crystal & symmetry & system & functional & ionization potential [eV] \\
\hline
manganese zinc titanium oxide Mn3ZnTi2O9 & P63/mmc & (0001) facet, from the bulk band edges & ML-r²SCAN & 4.86 \\
bismuth gallium oxide BiGaO4 & P2/c & (111) facet, from the bulk band edges & ML-r²SCAN & 7.41 \\
CdBaZn2S4 & I-42m & (102) surface, from the bulk band edges & ML-HSE & 5.81 \\
Na6CdO4 & P63mc & (11-20) surface, from the bulk band edges & ML-r²SCAN & 2.99 \\
thallium barium fluoride Tl2Ba5F12 & R-3m & (0001) facet, from the bulk band edges & ML-HSE & 6.26 \\
barium uranium oxide BaU2O6 & Pnma & (011) facet, from the bulk band edges & ML-HSE & 4.86 \\
Mg5TeSe4 & I4/mmm & (112) facet, from the bulk band edges & ML-r²SCAN & 5.03 \\
gallium chromium oxide Ga7CrO12 & P-1 & (001) facet, from the bulk band edges & ML-HSE & 7.82 \\